ML-r²SCAN gives Be2PoTe [I-42d] a largest thickness coupling k2 of 0.94 %. ML-r2SCAN+rVV10 and r2SCAN gives Al₂ZnTe₃S [P1, triclinic] a largest thickness coupling k2 of 0.31 %. ML-r2SCAN+rVV10 and r2SCAN gives Ga₇S₁₀ [R32, rhombohedral] a largest thickness coupling k2 of 0.04 %. ML-r²SCAN predicts that Mg₃GeO₅ [P2₁, monoclinic] has a largest thickness coupling k2 of 2.72 %. ML-r²SCAN predicts that LiHSO₃ [P2₁2₁2₁, orthorhombic] has a largest thickness coupling k2 of 0.17 %. ML-r²SCAN gives CaB₅O₇F₃ [Cmc2₁, orthorhombic] a largest thickness coupling k2 of 3.73 %. ML-r²SCAN predicts that YH₂PO₃ [Pna2₁, orthorhombic] has a largest thickness coupling k2 of 0.53 %. ML-r²SCAN predicts that B2Bi4O9 [C2] has a largest thickness coupling k2 of 7.96 %. ML-r²SCAN predicts that Cd₂Mg₂SrBa₃F₁₆ [Cm, monoclinic] has a largest thickness coupling k2 of 2.60 %. ML-r²SCAN predicts that GeS₂ (germanium(IV) sulfide) [P3₁21, trigonal] has a largest thickness coupling k2 of 0.12 %. ML-r²SCAN gives Sc(H2PO4)3 [R3c] a largest thickness coupling k2 of 3.28 %. ML-r2SCAN+rVV10 and r2SCAN gives Al₂Se₂Te [Imm2, orthorhombic] a largest thickness coupling k2 of 0.81 %.